(10-14)-oriented EuGeTe2 surface in R-3m by ML-DFT-r2SCAN => surface energy per unit area 0.2 J/m²
a-Si0.57La0.43OxNy (N/(N+O) = 0.48) by ML-r2SCAN+rVV10 (remark: a learned potential made the glass) => gravimetric density 4.7 g/cm^3
Li3NbO3 in Pm by ML-DFT-r2SCAN => incompressibility 119 GPa
Al2Ge2O7 in C2/c by ML-GW (G0W0 from HSE06) => estimated bandgap energy 7.5 eV
NaSrTaSiO6 in F-43m, (111) surface, from the bulk band edges by ML-DFT-HSE06 => ionization energy 6.1 eV
Pt2PTe2 in P63/mmc by ML-DFT-HSE06 => estimated bandgap energy 0.0 eV
Cs2PbI6(111) [Fm-3m] with a KPrO2(0001) [R-3m] overlayer by ML-r2SCAN+rVV10 with HSE06 band edges (remark: 4f levels left out) => valence band lineup (KPrO2 measured from Cs2PbI6) 0.1 eV
junction between β-Al0.25In0.25Ga1.5O3 and β-AlGaO3 grown on β-Al0.25In0.5Ga1.25O3(−201) by an ML model of a dielectric-dependent hybrid+SOC (remark: this method failed a lab check) => valence band lineup (β-Al0.25In0.25Ga1.5O3 measured from β-AlGaO3) 0.2 eV
Sr3In2As10Pt10 in P4mm by ML-DFT-r2SCAN => resistivity ρ at 300 K 66 μΩ·cm
Li2Am3Zr2Tl3Se4S6 in Amm2 by ML-DFT-r2SCAN => E_f -1.6 eV atom⁻¹
amorphous Ge50B41Si9 oxide by ML-r2SCAN+rVV10 (remark: a learned potential made the glass) => gravimetric density 2.9 g/cm^3
V3Nb4Mo in P4/mmm by ML-DFT-r2SCAN => ωp 5.5 eV
(100)-oriented YMoNi surface in P4/nmm by an ML model of the study of adsorption in HSE06+D4 (starting from r2SCAN's structures) => H* adsorption energy ΔE_ads (hybrid DFT, HSE06+D4) -1.2 eV
CaTa4O11(11-20) [P6_322] on a ScVO4(100) [I4_1/amd] substrate by ML-r2SCAN+rVV10 (remark: this method failed a lab check) => work of separation (WoS) 1.2 J/m²
SeNb2O6 in C2/m by ML-r2SCANh => estimated bandgap energy 2.5 eV
Zr2Rh on an In2AsP(001) substrate by ML-r2SCAN with HSE06 band edges (remark: this method failed a lab check) => Schottky barrier height for electrons -0.1 eV